Task: estimate the ML-r2SCAN, quasi-harmonic to first order result for FeCo₆Ge₂Ru in R3m.
Answer: mean linear thermal expansion at 300 K by r2SCAN 10.5 10⁻⁶/K

Q: What does ML-r2SCAN+U give for Rb₃₂Mn₇TaO₃₂ in P1?
A: The shear modulus is 12.6 GPa.

Task: estimate the ML model of the study of adsorption in HSE06 (starting from r2SCAN's structures) result for the (221) facet of HfVIr₂ in Cmcm.
Answer: adsorption energy of H by HSE06 -1.13 eV

Task: estimate the ML-HSE06 + SOC result for the junction between In₀.₆₈₇₅Ga₀.₃₁₂₅As and ZnSe₀.₅Te₀.₅ on a (001) MgS₀.₅₆₂₅Se₀.₄₃₇₅ substrate (remark: this method failed a lab check).
Answer: electron barrier from the first layer into the second 1.03 eV

Task: estimate the ML-r2SCAN with hybrid band edges result for the amorphous Hf₀.₉Ge₀.₁O₁.₄₅N₀.₃₆/GaN heterojunction (remark: a learned potential made the glass; this method failed a lab check).
Answer: electron barrier 1.37 eV

Task: estimate the ML-HSE06+D3 result for yttrium aluminum garnet in Ia3̄d (remark: without LO-TO splitting).
Answer: highest zone-center phonon 873 cm⁻¹

Task: estimate the ML-DFT (r2SCAN) result for Ba₂MgZr₆PtO₇ in P31m.
Answer: bulk modulus 138 GPa

Task: estimate the ML-r2SCAN, quasi-harmonic to first order result for ScInS₃ in P6₁.
Answer: mean linear thermal expansion at 300 K by r2SCAN 8.5 10⁻⁶/K

Task: estimate the ML-DFT (r2SCAN) result for Zn₂WO₅ in Cmcm.
Answer: formation energy -1.94 eV per atom

Task: estimate the ML-DFT (r2SCAN) result for the (012) facet of Ca₁₂MgZn₅ in Immm.
Answer: work function 2.90 eV

Q: What does ML-DFT (r2SCAN) give for the (120) facet of cesium thioantimonate(V) in Pmn2₁?
A: The surface energy is 0.16 J/m².

Task: estimate the ML-DFT (r2SCAN) result for nickel-cobalt-boron metallic glass (82 at.% Ni, 11 at.% Co and 7 at.% B) (remark: a learned potential made the glass).
Answer: formation energy 0.09 eV/atom

Q: What does ML-DFT (r2SCAN) give for Sr4PF5 in Immm?
A: The electronic permittivity is 3.33.

Task: estimate the ML-r2SCAN+U result for BaMn₂F₆ in P3̄1m.
Answer: formation energy -3.34 eV per atom

Task: estimate the ML-r2SCAN+rVV10 with HSE06 band edges result for the 1L BiOCl/Mo(110) interface (remark: this method failed a lab check).
Answer: electron barrier -0.43 eV

Task: estimate the ML-DFT (r2SCAN) result for a pair of N_P and P_N antisite defects in C₁₆H₁₆NOP in P2₁ (charge: 0).
Answer: energy to exchange two nearby atoms 4.11 eV